bilayer Sb2O3 was studied in ML-r2SCAN+rVV10 (remark: this method failed a lab check), where its work of separation equals 0.349 J/m².
Within ML-r2SCAN, trigonal ScGeSbO₆ in #149 (T = 300 K) is found to have an isotopically pure lattice thermal conductivity of 15.9 W/(m K).
a-HfO₂ with a crystalline IrW metal gate was studied in ML-r2SCAN (remark: a learned potential made the glass; this method failed a lab check), where its effective work function equals 4.45 eV.
tetragonal RhIr₃P₂ in #109 was studied in ML-r2SCAN, where its resistivity at 300 K equals 13.6 μΩ cm.
Within ML-revTPSS, monoclinic Ba₃Sn₂ in #7 is found to have a formation energy of -0.68 eV per atom.
monoclinic Cs₆Sr₂PaSb₃S₁₂ in #12 was studied in ML-r2SCAN+rVV10, where its mean electron effective mass equals 13.0 electron masses.
triclinic C₄H₆LiN₃O₆ in #2 was studied in ML-r2SCAN+rVV10 (remark: without LO-TO splitting), where its highest zone-center phonon frequency equals 3588 cm⁻¹.
Within ML-r2SCAN with HSE06 band edges, an Ag vacancy (V_{Ag}) in wurtz-kesterite Ag₂ZnSiS₄ (remark: further charges may be stable) is found to have a transition level above valence band (0/-1) of 0.22 eV.
The (101) surface plane of orthorhombic ScRhSi₂ in #62 was studied in ML-RPBE, where its adsorption energy of H by RPBE equals -0.48 eV.
Within ML-HSE06+SOC, a SiGe (Ge fraction 0.28125)/Si₀.₈₇₅Ge₀.₀₆₂₅Sn₀.₀₆₂₅ heterostructure on a (001) Si₀.₄₆₈₇₅Ge₀.₅₃₁₂₅ substrate (remark: this method failed a lab check) is found to have a hole barrier from the first layer into the second of 0.04 eV.
K3BaZn4Ge4Se12 in C2/c (temperature: 300) was studied in ML-r2SCAN, where its mean lattice thermal conductivity with one isotope of each element at 300 K by the Boltzmann equation in r2SCAN equals 0.47 W/(m K).
Within ML-r2SCAN+rVV10, fcc Cu (111) on top of cubic YH₂ (111) (remark: this method failed a lab check) is found to have a work of separation of 2.12 J/m².